Output of a DFT surrogate for real and hypothetical materials (not first-principles results)

ML-r2SCAN meta-GGA run on PdCuGa4 in I4/mcm finished: E_form = -0.23 eV per atom
ML-r2SCAN+rVV10 with HSE06 band edges run on Cc Ga2Se3(010)/P63/mmc YSF(10-10) heterojunction finished: valence-band offset (Ga2Se3 minus YSF) = 1.40 eV
an ML model of a dielectric-dependent hybrid + SOC run on NaSbO3/Ba0.5Sr0.5TiO3 heterojunction, coherently strained to (001)-oriented LaAlO3 (remark: this method failed a lab check) finished: conduction-band offset (Ba0.5Sr0.5TiO3 minus NaSbO3) = 0.71 eV
ML-r2SCAN meta-GGA run on ErPt3/Ga2AsSb(001) Schottky junction finished: interface energy E_int = 0.30 J/m2
ML-r2SCAN+rVV10 run on Ga(010) on TiSi-ended Ti5Si3(0001) (Mn5Si3 structure) (remark: this method failed a lab check) finished: ideal work of separation (W_sep) = 2.46 J/m2
ML-r2SCAN+rVV10 run on Ca4SbI5 in C2/m finished: hole mass = 0.72 m_e
ML-r2SCAN+rVV10 with HSE06 band edges run on Pm-3m RuAl(110) contact on P-4m2 Ga2AsP(001) [zincblende (100)] (remark: this method failed a lab check) finished: n-type Schottky barrier height = 1.08 eV
ML-r2SCAN+rVV10 run on P63/mmc Ta2GaC(0001) grown on F-43m TbNiSb(110) (remark: this method failed a lab check) finished: separation work = 3.24 J/m2
ML-optB86b-vdW run on WMoIrPt in Pmmm finished: E_form = -0.28 eV per atom
ML-r2SCAN+rVV10 with HSE06 band edges run on monolayer Bi2Se3 contacted by NbC(100) (remark: this method failed a lab check) finished: n-type Schottky barrier height = -0.89 eV
ML-r2SCAN meta-GGA run on RbSc16CdAg3Ge13 in P4mm finished: K_0 = 67 GPa
ML-r2SCAN meta-GGA run on VO(AsO4) (vanadyl arsenate) in P21/c finished: effective mass of electrons = 5.6 m_e